Machine-learning estimates for materials that may not exist (not simulated directly):

With ML-r²SCAN+rVV10 with HSE06 band edges, we obtain for I41/amd TiO2(101) on Cmc21 K2S3(010) a valence band offset E_v(film) − E_v(substrate) of -2.57 eV.